* calcium cobalt gold phosphide CaCoAuP in P4/nmm, No. 129: ML-r²SCAN elastic modulus c13 53 GPa